Rough figures, taken from calculations and perturbed at random.

Q: What is the approximate r²SCAN (VASP, relaxed) energy of segregation from the bulk for the In-doped a-Ti0.50Si0.50/Si contact (sample 7, dopant on Si site 1 in plane 3, with 4 Si neighbors)? A: -0.8 eV.
For a system consisting of Co migration by the vacancy mechanism in Ni (Fm-3m, fcc, on Ni's site, paired with a vacancy of Ni), the approximate DFT (r2SCAN) binding energy of the solute-vacancy pair (positive when bound) is 0.10 eV.
The E(solute at interface) − E(solute in bulk Si0.75Ge0.25) that approximate DFT (r2SCAN) assigns to F as an interstitial at the interface of Si0.75Ge0.25 on Si(001) (0.84×10¹⁴ per cm²) (remark: the alloy is an ordered stand-in) is -0.03 eV.
Applied to TeO3 (01-12) on top of Y3GaO6 (110), approximate r²SCAN+rVV10 with HSE06 band edges gives the ΔEv (TeO3 relative to Y3GaO6) as -1.8 eV.
If you need the minimum segregation energy for Mn in Rh at 550 K, approximate DFT (r2SCAN) gives about -0.29 eV.
The E(solute in Si) − E(solute in Si0.75Ge0.25) obtained with approximate hybrid DFT (HSE06) for S in place of Ge or Si at the interface of Si on Si0.75Ge0.25(001) (1.66×10¹⁴ per cm²) (remark: the alloy is an ordered stand-in) is about 0.02 eV.
The approximate hybrid DFT (HSE06) result for the maximum saddle-point energy of jumps in which the solute moves of vacancy-assisted diffusion of substitutional In on Zr sites in monoclinic zirconia (5- charge state) (remark: The guest and the vacancy have formal charges of one sign, so they may repel, and be kept together only by the definition) is about 1.4 eV.
For interstitial H at the Si0.5Ge0.5/Si(001) interface (1.69×10¹⁴ cm⁻²) (remark: the alloy is an ordered stand-in), the approximate DFT (r2SCAN) energy of an interstitial in bulk Si relative to the main interface site is 0.05 eV.
Applied to a HfS2/PdSe2 heterobilayer (remark: this method failed a lab check: barrier for holes), approximate r²SCAN+rVV10 with HSE06 band edges gives the ΔEv (PdSe2 relative to HfS2) as about 0.8 eV.
Going by approximate DFT (r2SCAN), the metastable (-3/-2) defect level above the top of the valence band for the Ca_La–V_Al center in rhombohedral perovskite lanthanum aluminate should be 0.8 eV.
Evaluating the interfacial work of separation for the Ag (111)–LiGaO2 (100) interface (remark: this method failed a lab check: a work of adhesion's change between two substrates) with approximate r²SCAN+rVV10 gives about 1.2 J/m2.
With the approximate DFT (r2SCAN) functional, the rigid work of separation for crystalline Ni on amorphous Al2O3 with 2 O/nm² between them (remark: a learned potential made the glass) works out to about 1.81 J/m2.
With the approximate r²SCAN with HSE06 band edges functional, the p-type barrier height for a NbPd3 contact to InGaP2 (001) (remark: this method failed its lab check) works out to about 0.45 eV.
Modelling the Si/amorphous Ti0.50Si0.50 interface (sample 4) with Al in place of Si at site 4 of layer 2 (neighboring atoms: 1 Ti and 4 Si) with approximate r²SCAN (VASP, relaxed), one finds that the change in electron Schottky barrier height is 0.22 eV.
This section concerns a RhO2 contact to diamond (111) (remark: this method failed its lab check), whose p-type barrier height in approximate r²SCAN with HSE06 band edges is about 1.22 eV.
Question: For Zn diffusing interstitially in zinc-blende boron arsenide (2+ charge state), what is the migration barrier for 3D percolation in approximate DFT (r2SCAN)? Answer: 1.23 eV.
